## MgCu$_4$Sb$_2$ in #136
ML-r²SCAN results
compression modulus: 88 GPa